Machine-learning estimates, not calculations

ZrO₂ [P2₁/c, monoclinic], interstitial sulfur (Sᵢ) diffusion, monoclinic, charge state 0 | ML-predicted HSE06 | migration barrier: 1.76 eV
HfO₂ [Pca2₁, orthorhombic], interstitial barium (Baᵢ) diffusion, polar orthorhombic, charge state +2 | estimated r2SCAN | migration barrier: 1.93 eV
TiO₂ [I4₁/amd, tetragonal], interstitial chromium (Crᵢ) diffusion, anatase, charge state +4 | ML-r2SCAN | migration barrier: 1.26 eV
Si3N4 [P63/m], Re migration by the interstitial mechanism, β-phase, charge +3 | ML-estimated r2SCAN | migration barrier: 0.88 eV
ZnTe [F-43m, cubic], interstitial selenium (Seᵢ) diffusion, zinc-blende, charge state +2 | surrogate r2SCAN | migration barrier: 0.74 eV
SiO₂ [P3₂21, trigonal], interstitial carbon (Cᵢ) diffusion, α-quartz, charge state +2 | surrogate HSE06 | migration barrier: 1.59 eV
SiC [F-43m, cubic], interstitial fluorine (Fᵢ) diffusion, 3C, charge state +1 | ML-predicted r2SCAN | migration barrier: 2.6 eV
YOF [R-3m, rhombohedral], interstitial gold (Auᵢ) diffusion, rhombohedral, charge state +1 | ML-HSE06 | migration barrier: 1.38 eV
AlN [P6₃mc, hexagonal], interstitial ruthenium (Ruᵢ) diffusion, wurtzite, charge state +3 | ML-r2SCAN | migration barrier: 2.5 eV
Al2O3 [C2/m], Co migration by the interstitial mechanism, θ-phase, charge +2 | surrogate r2SCAN | migration barrier: 0.5 eV
SrTiO₃ [I4/mcm, tetragonal], interstitial molybdenum (Moᵢ) diffusion, tetragonal, charge state +2 | ML-predicted r2SCAN | migration barrier: 1.61 eV
CdTe [F-43m, cubic], interstitial gold (Auᵢ) diffusion, zinc-blende, charge state -1 | ML-estimated r2SCAN | migration barrier: 0.71 eV